Estimated by a model fitted to DFT

With ML-estimated DFT-HSE06, we obtain for a defect pair of a C interstitial defect and a Na interstitial defect in α-quartz silica a binding energy of the complex for C(i)^+2 + Na(i)^+1 -> (C(i)–Na(i))^+3 (positive = bound) of -1.62 eV.
With ML-predicted DFT-HSE06, we obtain for F on O's site next to P on O's site in cubic Y2O3 in Ia-3 a binding energy of the complex for F(O)^+1 + P(O)^+3 -> (F(O)–P(O))^+4 (positive = bound) of -0.44 eV.
With estimated DFT-HSE06, we obtain for In on Hf's site next to interstitial N in monoclinic HfO2 in P21/c a binding energy of the complex for Fermi energy at mid-gap (positive = bound) of -0.02 eV.
With surrogate DFT-HSE06, we obtain for a defect pair of an O antisite on the Al site and a Na interstitial defect in theta-aluminum oxide a binding energy of the complex for O(Al)^-3 + Na(i)^+1 -> (O(Al)–Na(i))^-2 (positive = bound) of 3.16 eV.